At the ML-r²SCAN shifted to the HSE06 gap level, Sr2MgSi2O7 (Cc) shows an estimated absorption onset relative to the band gap of 0.569 eV.

According to ML-r²SCAN+rVV10 shifted to the HSE06 gap, CsLuPo2 (R-3m) has an estimated absorption onset relative to the band gap of 0.590 eV.

At the ML-r²SCAN+rVV10 shifted to the HSE06 gap level, ZnS3 (P-1) shows an estimated absorption onset relative to the band gap of 0.235 eV.

According to ML-r²SCAN+U shifted to the HSE06 gap, Dy3Co3NiTe4O22 (Pa-3) (remark: 4f levels left out) has an estimated absorption onset relative to the band gap of 0.150 eV.

At the ML-r²SCAN shifted to the HSE06 gap level, FrCs2La3F18 (Cmce) shows an estimated absorption onset relative to the band gap of 0.033 eV.

At the ML-r²SCAN shifted to the HSE06 gap level, Ba2CaSc2O6 (I-42d) shows an estimated absorption onset relative to the band gap of 0.502 eV.

According to ML-r²SCAN shifted to the HSE06 gap, Cs2Rb4B12O21 (P3m1) has an estimated absorption onset relative to the band gap of 0.753 eV.

According to ML-r²SCAN+rVV10 shifted to the HSE06 gap, C14H11AsO2 (P-1) has an estimated absorption onset relative to the band gap of 0.055 eV.